Estimates for ideal, clean interfaces

When I41md TaAs(101) on I41/amd Sn(110) is calculated with ML-r2SCAN+rVV10, the work of separation is 1.89 J/m². When Fm-3m Al(100) on R-3m Ba3V2O8(01-12) is calculated with ML-r2SCAN+rVV10 (remark: this method failed a lab check: work of separation), the work of separation is 0.71 J/m². When Ca (001)/VB (101) (CrB structure) is calculated with ML-r2SCAN+rVV10 (remark: this method has passed no lab check, and failed one on pairs that react), the work of separation is 2.22 J/m². When P63/mcm Zr5Ge3(10-10) on Fm-3m CaF2(110) is calculated with ML-r2SCAN+rVV10 (remark: this method failed a lab check: work of separation), the work of separation is 1.28 J/m². We ran ML-r2SCAN+rVV10 on NbB (010) [Cmcm]/GeO2 (100) [P4_2/mnm] (remark: this method failed a lab check: work of separation) and found that its work of separation is 3.55 J/m². When I4/mmm HfH2(101) on P-6m2 ZrTe(10-10) is calculated with ML-r2SCAN+rVV10, the work of separation is 0.98 J/m². We ran ML-r2SCAN+rVV10 on Sr3V2O8 (01-12) [R-3m]/InN (10-10) [P6_3mc] and found that its work of separation is 1.47 J/m². We ran ML-r2SCAN+rVV10 on Hf2S (10-12) [P6_3/mmc]/P (010) [Cmce] (remark: this method failed a lab check: work of separation) and found that its work of separation is 2.82 J/m². When Pd2Si (10-10) [P-62m]/HfO2 (11-1) [P2_1/c] is calculated with ML-r2SCAN+rVV10 (remark: this method failed a lab check: work of separation), the work of separation is 1.4 J/m². We ran ML-r2SCAN+rVV10 on CrB (010) [Cmcm]/GeAsSe (001) [Pnna] (remark: this method failed a lab check: work of separation) and found that its work of separation is 2.06 J/m². We ran ML-r2SCAN+rVV10 on Cmme Pb2OClF(010) on P-4m2 AlInAs2(001) [zincblende (100)] and found that its work of separation is 0.49 J/m². We ran ML-r2SCAN+rVV10 on ZrSi2 (021) [Cmcm]/ZrRu (110) [Pm-3m] and found that its work of separation is 3.57 J/m². When CaWO4 (001) [I4_1/a]/GeSb2Te4 (0001) [R-3m] is calculated with ML-r2SCAN+rVV10, the work of separation is 0.26 J/m². We ran ML-r2SCAN+rVV10 on CuTe (001) [Pmmn]/ZnS (10-10) [P6_3mc] [4H polytype] (remark: this method failed a lab check: work of separation) and found that its work of separation is 0.26 J/m². We ran ML-r2SCAN+rVV10 on ThSe (100) [Fm-3m]/MoSi2 (101) [I4/mmm] and found that its work of separation is 2.43 J/m². We ran ML-r2SCAN+rVV10 on InSe (0001) [R3m]/InSiTe3 (0001) [P-31m] and found that its work of separation is 0.29 J/m². We ran ML-r2SCAN+rVV10 on ScSi (111) [Cmcm]/CaGeN2 (110) [I-42d] (remark: this method failed a lab check: work of separation) and found that its work of separation is 1.7 J/m². We ran ML-r2SCAN+rVV10 on TiSe2 (0001) [P-3m1]/BN (110) [F-43m] (remark: this method failed a lab check: work of separation) and found that its work of separation is 0.31 J/m². We ran ML-r2SCAN+rVV10 on Ce (001)/OsB2 (110) (ruthenium diboride structure) (remark: this method has passed no lab check, and failed one on pairs that react) and found that its work of separation is 3.9 J/m². When NdGa2 (10-12) [P6/mmm]/VIr3 (100) [Pm-3m] is calculated with ML-r2SCAN+rVV10, the work of separation is 3.98 J/m². We ran ML-r2SCAN+rVV10 on Ga (010)/B-terminated YB2 (0001) (aluminium diboride structure) (remark: this method has passed no lab check, and failed one on pairs that react) and found that its work of separation is 3.22 J/m². When VIr3 (100) [Pm-3m]/LaRu2 (110) [Fd-3m] is calculated with ML-r2SCAN+rVV10, the work of separation is 4.96 J/m². When YPt3 (100) [Pm-3m]/VN (100) [Fm-3m] is calculated with ML-r2SCAN+rVV10, the work of separation is 2.58 J/m². We ran ML-r2SCAN+rVV10 on Pm-3m CoAl(100) on P-3m1 MgAl2C2(0001) (remark: this method failed a lab check: work of separation) and found that its work of separation is 4.28 J/m².